{"formula": "ZrRu–GaAs(001) interface", "xc": "ML-r2SCAN with HSE06 band edges", "remark": "this method failed a lab check", "n-type Schottky barrier [eV]": 0.47}
{"formula": "LaPd5–ZnO(0001) interface", "xc": "ML-r2SCAN with HSE06 band edges", "remark": "this method failed a lab check", "n-type Schottky barrier [eV]": -0.60}
{"formula": "TaPt3–GaN(000-1) interface", "xc": "ML-r2SCAN with HSE06 band edges", "remark": "this method failed a lab check", "n-type Schottky barrier [eV]": 1.33}
{"formula": "LuB2–CdZnTe2(001) interface", "xc": "ML-r2SCAN with HSE06 band edges", "remark": "this method failed a lab check", "n-type Schottky barrier [eV]": 0.57}
{"formula": "RhSn2–diamond(110) interface", "xc": "ML-r2SCAN with HSE06 band edges", "remark": "this method failed a lab check", "n-type Schottky barrier [eV]": 4.16}
{"formula": "Nb4N5–AlGaSb2(001) interface", "xc": "ML-r2SCAN with HSE06 band edges", "remark": "this method failed a lab check", "n-type Schottky barrier [eV]": 0.62}
{"formula": "NiSi–GaN(10-10) interface", "xc": "ML-r2SCAN with HSE06 band edges", "remark": "this method failed a lab check", "n-type Schottky barrier [eV]": 0.79}
{"formula": "TiSb on Ge(001)", "xc": "ML-r2SCAN with HSE06 band edges", "remark": "this method failed a lab check", "n-type Schottky barrier [eV]": 0.47}